Within ML-DFT (r2SCAN), CoSi2 in contact with GaN(0001) is found to have an interface energy of 1.4 J/m².
Within ML-DFT (r2SCAN), ScPd3 in contact with Si(110) is found to have an interface energy of 0.0 J/m².
Within ML-DFT (r2SCAN), ScAs in contact with Si(001), with interfacial Mo is found to have an interface energy of 1.2 J/m².
AuPb2 on Si(001) was studied in ML-DFT (r2SCAN), where its interface energy equals 0.7 J/m².
Ir2Si on InP(001) was studied in ML-DFT (r2SCAN), where its interface energy equals 0.8 J/m².
TaB on Ge(110) was studied in ML-DFT (r2SCAN), where its interface energy equals 1.8 J/m².
PtSn in contact with 6H-SiC(000-1) was studied in ML-DFT (r2SCAN), where its interface energy equals 1.3 J/m².
Within ML-DFT (r2SCAN), TiGa3 in contact with ZnS(110) is found to have an interface energy of 0.9 J/m².
Within ML-DFT (r2SCAN), Pt5Ga3 in contact with 6H-SiC(000-1) is found to have an interface energy of 0.7 J/m².
Within ML-DFT (r2SCAN), Nb3Ge in contact with AlGaN2(0001) is found to have an interface energy of 0.7 J/m².
Within ML-DFT (r2SCAN), Er3Si5 on InAlP2(001) is found to have an interface energy of -0.2 J/m².
Within ML-DFT (r2SCAN), TiPdGe in contact with Si(001), with interfacial Ca is found to have an interface energy of 0.5 J/m².
Within ML-DFT (r2SCAN), V2B3 in contact with AlGaSb2(001) is found to have an interface energy of 1.7 J/m².
ErBi on GaN(10-10) was studied in ML-DFT (r2SCAN), where its interface energy equals 0.3 J/m².
YSi in contact with AlGaN2(000-1) was studied in ML-DFT (r2SCAN), where its interface energy equals 0.5 J/m².
Within ML-DFT (r2SCAN), TiRu in contact with BAs(001) is found to have an interface energy of 1.3 J/m².